Surrogate-model predictions

| crystal | space group | system | method | remark | result |
|---|---|---|---|---|---|
| α-quartz SiO2 | - | Nb–S complex (Nb_Si–S_O) | ML-estimated DFT-HSE06 | shallow levels aren't counted | (0/-1) defect level above the top of the valence band 5.79 eV |
| monoclinic ZrO2 | P21/c | Be on Zr's site next to Y on Zr's site | surrogate DFT-HSE06 | shallow levels aren't counted | (0/-1) defect level above the top of the valence band 1.02 eV |
| hexagonal La2O3 | P-3m1 | Si on O's site next to interstitial Cr | estimated DFT-HSE06 | shallow levels aren't counted | (+1/0) defect level above the top of the valence band 3.29 eV |
| beta-SiC | - | B–F complex (B_Si–F_i) | estimated DFT-HSE06 | shallow levels aren't counted | (+1/0) defect level above the top of the valence band 0.1 eV |
| HfSiO4 | I41/amd | Re–Ti complex (Re_Si–Ti_Si) | surrogate DFT-HSE06 | shallow levels aren't counted | (-3/-4) defect level above the top of the valence band 7.08 eV |
| wurtzite GaN | P63mc | Y on Ga's site next to Zn on Ga's site | estimated DFT-HSE06 | shallow levels aren't counted | (0/-1) defect level above the top of the valence band 0.4 eV |
| anatase (TiO2) | - | Be–N complex (Be_Ti–N_O) | estimated DFT-HSE06 | shallow levels aren't counted | (+5/+3) defect level above the top of the valence band 1.68 eV |
| 2H-MoS2 | P63/mmc | Sr–K complex (Sr_Mo–K_i) | estimated DFT-HSE06 | shallow levels aren't counted | (0/-1) defect level above the top of the valence band 0.31 eV |
| zinc-blende GaP | F-43m | Ba on Ga's site next to interstitial Be | ML-predicted DFT-HSE06 | shallow levels aren't counted | (+1/-1) defect level above the top of the valence band 1.8 eV |
| wurtzite AlN | - | Sn–Ta complex (Sn_Al–Ta_Al) | ML-estimated DFT-HSE06 | shallow levels aren't counted | (0/-1) defect level above the top of the valence band 4.77 eV |
| C-type Sc2O3 | - | Fe–Mg complex (Fe_Sc–Mg_Sc) | ML-predicted DFT-HSE06 | shallow levels aren't counted | (-2/-3) defect level above the top of the valence band 5.65 eV |
| wurtzite ZnO | P63mc | Ag on Zn's site next to Lu on Zn's site | ML-estimated DFT-HSE06 | shallow levels aren't counted | (+1/0) defect level above the top of the valence band 0.73 eV |
| zinc-blende GaAs | F-43m | Li–vacancy complex (Li_Ga–V_As) | ML-DFT-HSE06 | shallow levels aren't counted | (+1/-1) defect level above the top of the valence band 0.47 eV |
| θ-Al2O3 | C2/m | Ag–Ga complex (Ag_Al–Ga_O) | surrogate DFT-HSE06 | shallow levels aren't counted | (+5/+4) defect level above the top of the valence band 0.25 eV |
| monoclinic HfO2 | P21/c | Cd–Y complex (Cd_Hf–Y_Hf) | estimated DFT-HSE06 | shallow levels aren't counted | (0/-1) defect level above the top of the valence band 0.8 eV |
| bixbyite In2O3 | Ia-3 | Ca on In's site next to Cu on In's site | ML-predicted DFT-HSE06 | shallow levels aren't counted | (-2/-3) defect level above the top of the valence band 2.36 eV |
| ordered Hf0.5Zr0.5O2 | Pc | Cu–H complex (Cu_i–H_i), ordered alloy phase | surrogate DFT-HSE06 | shallow levels aren't counted | (+3/+2) defect level above the top of the valence band 2.09 eV |
| diamond-cubic Ge | - | Sb–Cl complex (Sb_Ge–Cl_i) | ML-predicted DFT-HSE06 | shallow levels aren't counted | (+2/+1) defect level above the top of the valence band 0.33 eV |
| beta-Si3N4 | - | Y–Li complex (Y_Si–Li_i) | estimated DFT-HSE06 | shallow levels aren't counted | (+1/0) defect level above the top of the valence band 0.37 eV |
| periclase (MgO) | - | Na–Te complex (Na_Mg–Te_O) | surrogate DFT-HSE06 | shallow levels aren't counted | (0/-1) defect level above the top of the valence band 2.21 eV |
| monoclinic Ga2O3 | - | Mo–N complex (Mo_Ga–N_i) | ML-DFT-HSE06 | shallow levels aren't counted | (+3/+2) defect level above the top of the valence band 0.98 eV |
| C | Fd-3m | C–Co complex (C_i–Co_i) | ML-predicted DFT-HSE06 | shallow levels aren't counted | (0/-1) defect level above the top of the valence band 3.57 eV |
| Si2N2O | Cmc21 | I–Mg complex (I_N–Mg_Si) | ML-estimated DFT-HSE06 | shallow levels aren't counted | (0/-2) defect level above the top of the valence band 4.72 eV |
| InGaZnO4 | P2/m | Fe on Zn's site next to Hf on Zn's site, an ordered alloy | ML-predicted DFT-HSE06 | shallow levels aren't counted | (+3/+2) defect level above the top of the valence band 1.46 eV |